Approximate values from a learned model for real and hypothetical materials (not simulated directly)

- triclinic Sr₂ScTaSn₂O₁₀ (P1̄, no. 2): ML-hybrid DFT (HSE06) (remark: without LO-TO splitting) top optical phonon 804 cm⁻¹
- rhombohedral Zn₆In₅Ge₃Au₁₄ (R3, no. 146): ML-DFT (r2SCAN) bulk modulus 94 GPa
- HfZrO₄(101) [P1̄] [baddeleyite (-101)] on top of Mg₃Nb₆O₁₁(011̄2) [P3̄m1]: ML-r²SCAN+rVV10 with HSE06 band edges valence offset (film less substrate) -3.6 eV
- trigonal MgPdTeO₆(0001) slab (P321, no. 150): ML-DFT (r2SCAN) surface energy 1.1 J/m²